Estimates for ideal, clean interfaces

SiO₂ (110) [I4̄2d] covered by Be (101̄0) [P6₃/mmc] | ML-estimated r2SCAN+rVV10 (remark: this method failed a lab check: work of separation) | work of separation 1.9 J m⁻²
Pnma Ni2Si(001) on P63/mmc CuS(0001) | ML-estimated r2SCAN+rVV10 | work of separation 2 J m⁻²
CoO (100) [Fm3̄m] covered by InSb (110) [F4̄3m] | ML-estimated r2SCAN+rVV10 | work of separation 0.6 J m⁻²
TiSe (101̄0) [P6₃/mmc] covered by CoPt (101) [P4/mmm] | ML-estimated r2SCAN+rVV10 | work of separation 2.4 J m⁻²
YPt₂ (110) [Fd3̄m] covered by TaSi₂ (101̄0) [P6₄22] | ML-estimated r2SCAN+rVV10 | work of separation 3.7 J m⁻²
Pd (111) [Fm3̄m] covered by CoSn₂ (100) [I4/mcm] | ML-estimated r2SCAN+rVV10 | work of separation 2.9 J m⁻²
Ti (0001)/fluorite-type CoSi₂ (110) stack | ML-estimated r2SCAN+rVV10 (remark: this method has passed no lab check, and failed one on pairs that react) | work of separation 4.6 J m⁻²
Y₂MoO₆ (010) [C2/c] covered by NaCl (110) [Fm3̄m] | ML-estimated r2SCAN+rVV10 | work of separation 0.7 J m⁻²
F-43m GaAs(111)A on P-3m1 MgO2H2(0001) | ML-estimated r2SCAN+rVV10 | work of separation 0.4 J m⁻²
VH₂ (111) [Fm3̄m] covered by SrSn (010) [Cmcm] | ML-estimated r2SCAN+rVV10 | work of separation 0.9 J m⁻²
Al3Sc(111) on VN(001) (rock salt structure) | ML-estimated r2SCAN+rVV10 (remark: this method has passed no lab check, and failed one on pairs that react) | work of separation 1.9 J m⁻²
YPtSb (100) [F4̄3m] covered by Ti₂O (101̄0) [P3̄m1] | ML-estimated r2SCAN+rVV10 (remark: this method failed a lab check: work of separation) | work of separation 3.2 J m⁻²